These calculated values have been blurred a little, so none is exact.

For orthorhombic Zn₂SnO₄(100) [spinel (110)] on cubic ScNiBi(110), approximate r2SCAN+rVV10 with HSE06 band edges gives the VBO (film relative to the substrate) as -2.36 eV.
If you need the energy of segregation per defect for a (112̄3) ruthenium grain boundary with sulfur in interstice 2 and the host atom removed from the spacious site, approximate DFT (r2SCAN) gives about -2.72 eV.
As for Si replacing B adjacent to Si replacing B (Si_B–Si_B) in c-boron nitride, the E_bind (energy released on pairing) for neutral pair from neutral constituents with approximate hybrid DFT (HSE06) comes out at about 2.25 eV.
The entry for C replacing Ga adjacent to Si replacing Ga (C_Ga–Si_Ga) in GaN (gallium(III) nitride) records the approximate DFT (r2SCAN) E_bind (energy released on pairing) for C_Ga (q = +1) + Si_Ga (q = +1) -> (C_Ga-Si_Ga) (q = +2) as 0.15 eV.
The approximate DFT (r2SCAN) data give the impurity segregation energy (interface minus bulk In₀.₅Al₀.₅As) for tellurium occupying the arsenic site at the boundary between the In₀.₅Al₀.₅As layer and the underlying In₀.₅Ga₀.₅As(001) (0.72×10¹⁴ atoms/cm²) as about -0.3 eV.
For I41/a HfGeO4(001) on R-3m Bi2Se3(0001), we find the approximate r2SCAN+rVV10 with HSE06 band edges CBO (film relative to the substrate) to be about 2.59 eV.
As for an amorphous Zr₀.₅₀Si₀.₅₀ contact on Si (sample 2) with Sb at void site 2 of the film, next to 4 Zr and 5 Si atoms, the ΔE_seg (bulk reference) with approximate r2SCAN (VASP, relaxed, k points: 4, spin orbit: False) comes out at about -0.39 eV.
We report the approximate hybrid DFT (HSE06) impurity segregation energy (interface minus bulk InP) for substitutional Bi on the As or P site at the In₀.₅Ga₀.₅As/InP(001) heterointerface (1.43×10¹⁴ atoms/cm²) as 0.0 eV.
Our approximate r2SCAN+rVV10 with HSE06 band edges estimate of the CBO (film relative to the substrate) for tetragonal Ba₂TiSi₂O₈(100) on paraelectric BaAl₂O₄(101̄0) is -0.2 eV.
[approximate DFT (r2SCAN)] The ΔEm for 3D migration for vacancy-mediated Mg diffusion on the Y sublattice in bixbyite yttria (Ia3̄, net charge -4) (remark: The guest and the vacancy have formal charges of one sign, so they may repel, and be kept together only by the definition) is about 2.52 eV.
